junction between SrSnO₃ and SrHfO₃, strained to Ba₀.₅Pb₀.₅HfO₃ (001) | an ML model of a dielectric-dependent hybrid + SOC (remark: this method failed a lab check) | hole barrier from the first layer into the second -0.07 eV